formula & symmetry & functional & static relative permittivity \\
\hline
hexagonal RbZn(CO$_{3}$)F & #188 & ML-r²SCAN & 6.45 \\
trigonal Li$_{3}$BiTe$_{3}$ & #162 & ML-r²SCAN & 34.3 \\
K4Zn3Cd3Se8 & P4/nmm & ML-r²SCAN+rVV10 and PBEsol+U & 11.0 \\
orthorhombic Ba$_{2}$CdO$_{3}$ & #71 & ML-r²SCAN & 29.5 \\